README: all listed values are machine-learned estimates of what the stated method would give and should not be cited as calculations or measurements. Some random noise has been added.

The short answer is that the ML-HSE06 interstitial-to-cluster binding energy for Ge containing the manganese interstitial attached to a dopant-vacancy complex of composition Zn4V (remark: all defects neutral) is 1.95 eV.
With exchange and correlation described by ML-HSE06, the binding energy of the complex (neutral defects, energy released on pairing) for a B dopant on a Si site paired with an interstitial W atom in zincblende SiGe (#216, ordered alloy phase) is 1.3 eV.
As for a sulfur interstitial defect next to substitutional indium in elemental silicon (Si), the association energy (neutral defects, positive = bound) with ML-HSE06 comes out at about 0.6 eV.
Checked the ML-HSE06 association energy for neutral pair from neutral constituents (> 0 is attractive) for Cu on Ge's site next to interstitial Zr in zinc-blende SiGe (F-43m, an ordered alloy) and got 2.7 eV.
In the ML-HSE06 description of V_Ge-Br_Si in zinc blende Si0.5Ge0.5 (modeled as an ordered alloy), the binding energy of the complex (neutral pair from neutral constituents, positive = bound) is 2.6 eV.
For the binding energy of the complex for neutral pair from neutral constituents (energy released on pairing) for Ba on Si's site next to interstitial Hf in diamond cubic Si (Fd-3m), the ML-HSE06 value is 2.53 eV.
ML-HSE06 predicts the binding energy (positive if they attract) (between neutral defects) for an interstitial ruthenium atom neighboring phosphorus replacing germanium in zinc-blende Si₀.₅Ge₀.₅ (long-range-ordered alloy) to be 0.83 eV.
Property: binding energy of the added interstitial; system: the defect in diamond-cubic germanium made by adding niobium at an interstitial site to the dopant-decorated vacancy SnV (remark: all defects neutral); ML-HSE06 value: about 2.81 eV.
For reference, the ML-HSE06 total vacancy-dopant binding energy for a single TeMgV defect in diamond cubic silicon (remark: all defects neutral) is 5.3 eV.
In this work, the binding energy for neutral defects (energy cost of separating the pair) for a nitrogen dopant on a silicon site neighboring palladium in an interstitial position in zinc blende Si0.5Ge0.5 (long-range-ordered alloy) at the ML-HSE06 level is about 1.1 eV.
Modelling the Te4V cluster in diamond-cubic Ge (Fd-3m) with a single zinc interstitial attached with ML-HSE06, one finds that the neutral-interstitial binding energy is about 0.53 eV.
Next is interstitial scandium bound to a monovacancy with one Mg substituted in its first shell in Si (silicon) (remark: all defects neutral), where ML-HSE06 puts the interstitial-to-cluster binding energy at 3.2 eV.
